Crystal, Space group, Case, Theory, Result
Rb3O2F4, "P4_2/mnm, No. 136", evaluated at temperature T = 300 K, ML-r2SCAN+U, median phonon lifetime (heat-carrying modes) 3.5 ps
La3Ag3Al8, Immm, -, ML-r2SCAN, R(633 nm) 61 %
Zr5Hf, Cmmm, -, ML-r2SCAN, R(550 nm) 55 %
CuCd3Ag4, "C2/m, No. 12", -, ML-r2SCAN, Im ε_inter at ħω = 2 eV 5.9
Th4C2Sb, Cmcm, -, ML-r2SCAN, product of resistivity and electron mean free path along the most favourable axis 21 ×10⁻¹⁶ Ω m²
InTi3N3, P63/mmc, -, ML-r2SCAN, R(550 nm) 57 %
ordered ScGa0.5Al0.5, "Pmm2, No. 25", -, ML-r2SCAN+rVV10, net magnetic moment μ 0.00 μB/atom
Mo4UAg6O18, "P-1, No. 2", -, ML-r2SCAN, estimated band gap with SOC 1.4 eV